formula, space group, method, strongest infrared line's intensity [km/mol]
BiPtSbO6, P312, ML-r2SCAN meta-GGA, 2866
trigonal silver niobium oxide (Ag2Nb4O11), "P-3, #147", ML-r2SCAN meta-GGA, 6878